Ca3Al2Ge2 (C2/m), (11-2) surface / ML-r2SCAN+rVV10 / surface energy per unit area 0.88 J/m²
Mg6B11N2 (R-3m) / ML-r2SCAN meta-GGA / electrical resistivity at 300 K 18.7 micro-ohm cm
InP0.8125Sb0.1875/In0.5625Al0.4375As0.3125Sb0.6875 on GaAs0.1875Sb0.8125(001) / ML-HSE06 + SOC (remark: this method failed a lab check) / barrier height for holes going from InP₀.₈₁₂₅Sb₀.₁₈₇₅ to In₀.₅₆₂₅Al₀.₄₃₇₅As₀.₃₁₂₅Sb₀.₆₈₇₅ -0.50 eV
InAs/GaAs0.5625Sb0.4375 on GaSb(110) / ML-HSE06 + SOC (remark: this method failed a lab check) / barrier height for electrons going from InAs to GaAs₀.₅₆₂₅Sb₀.₄₃₇₅ 0.22 eV